Machine-learning estimates, not calculations

Compound  Functional  Remark  Work per unit area to separate the interface into two free surfaces [J m-2]
niobium(100)/VTc(110) stack  surrogate r2SCAN+rVV10  -  4.5
tantalum diboride (10-12)/lead telluride (110) stack  surrogate r2SCAN+rVV10  this method failed a lab check: work of separation  1.7
scandium fluoride (110)/lanthanum copper oxyselenide (100) stack  surrogate r2SCAN+rVV10  -  0.8
aluminum(111)/indium bismuthide (001) stack  surrogate r2SCAN+rVV10  -  0.7
Cmcm VB(111) on Pmc21 AlInN2(110) [wurtzite (10-10)]  surrogate r2SCAN+rVV10  this method failed a lab check: work of separation  2.6
cubic tantalum nitride (100)/PdHg(101) stack  surrogate r2SCAN+rVV10  -  2.1
tungsten disilicide (101)/ceria(110) stack  surrogate r2SCAN+rVV10  this method failed a lab check: work of separation  1.6
Ti3AlN(110)/Ta5Ge3(110) stack  surrogate r2SCAN+rVV10  -  4.4
indium(001)/AlB2-type yttrium disilicide (10-11) stack  surrogate r2SCAN+rVV10  -  1.1
Pm-3m LuMg(110) on R-3 MgTiO3(01-12)  surrogate r2SCAN+rVV10  this method failed a lab check: work of separation  2.2
manganese aluminum (001)/CuPN2(110) stack  surrogate r2SCAN+rVV10  this method failed a lab check: work of separation  2.7
P63/mmc Ru(10-10) on P63/mcm Hf5Ge3(10-11)  surrogate r2SCAN+rVV10  -  5
Ru2Si(100)/iridium(100) stack  surrogate r2SCAN+rVV10  -  5.7
Ta3S2(010)/rhombohedral lanthanum aluminate (11-20) stack  surrogate r2SCAN+rVV10  this method failed a lab check: work of separation  1.3
Nb3Au(100)/CuAu(001) stack  surrogate r2SCAN+rVV10  -  4.3
Pm-3m HoTl(111) on Pnma BaSi2O5(100)  surrogate r2SCAN+rVV10  this method failed a lab check: work of separation  1.1